Predictions of a model fitted to DFT for possibly hypothetical materials.

ML-r²SCAN gives a neutral copper vacancy (V_Cu) in monoclinic rubidium copper telluride (RbCuTe3) (P21/c, monoclinic) (Cu-rich) a formation enthalpy of 0.38 eV.
ML-r2SCAN+rVV10 gives SrIn2P2(10-10) covered by Ba3As2O8(01-12) (remark: this method failed a lab check) a work of separation per unit area of 0.64 J/m^2.
ML-r²SCAN gives a (103) slab of tetragonal Pd5Ag4Zn intermetallic (P4/mmm, tetragonal) an E_surf of 1.33 J/m^2.
ML-RPBE gives tetragonal Cu4P8Si(100) (I41/a, tetragonal) a hydrogen adsorption energy calculated with the RPBE functional of -0.14 eV.
ML-r2SCAN+rVV10 predicts that Ca6AgN2 (C2/m) has a Drude plasma frequency of 2.57 eV.
ML-r2SCAN+rVV10 gives amorphous Si40Zr39Y21 oxynitride with 78% N (remark: a learned potential made the glass) a Young's modulus of 153 GPa.
ML-HSE06 predicts that the (10-1) surface of Cs4Pr3Mn4InTe12 (P21) (from the bulk band edges) (remark: 4f levels left out) has a valence band maximum below the vacuum level of 4.65 eV.
ML-HSE06 + spin-orbit coupling predicts that the Al0.3125In0.6875P/InP0.8125As0.1875 heterojunction, coherently strained to (001)-oriented GaP (remark: this method failed a lab check) has a conduction band discontinuity ΔE_c (positive if higher in the second layer) of -0.35 eV.
ML-r2SCAN+rVV10 predicts that a-Si17.5Ti10.7Al6.2O65.6 (remark: a learned potential made the glass) has a formation energy relative to the pure elements of -3.08 eV atom⁻¹.
ML-r²SCAN gives orthorhombic Al7LaMg4ScTi2 (Fmm2, orthorhombic) a formation energy from the elements of -0.28 eV atom⁻¹.
ML-r2SCAN+rVV10 gives monoclinic O7Ti3 (P21/m, monoclinic) a predicted energy gap of 1.91 eV.
ML-r²SCAN predicts that aluminum-gold metallic glass (61 at.% Al and 39 at.% Au) (remark: a learned potential made the glass) has a static k value of 15.5.
ML-r2SCAN+D3 predicts that amorphous gallium-germanium-arsenic-tellurium-selenium (13 at.% Ga, 13 at.% Ge, 22 at.% As, 42 at.% Te and 10 at.% Se) (remark: a learned potential made the glass) has an energy of formation (E_form) of -0.06 eV atom⁻¹.
ML-DD-RSH-CAM predicts that an oxygen self-interstitial (O_i) in monoclinic O3SiSr (C2/c, monoclinic) (remark: further charges may be stable) has a charge-state transition level (0/+) referenced to the VBM of 2.48 eV.
ML-r2SCAN+rVV10 predicts that P63/mmc Ti2AlN(0001) on F-43m CdTe(110) (remark: this method failed a lab check) has a work of separation per unit area of 2.29 J/m^2.
an ML model of a learned potential gives amorphous silicon-antimony-tellurium-selenium (15 at.% Si, 9 at.% Sb, 34 at.% Te and 42 at.% Se) a specific mass of 4.48 g/cm^3.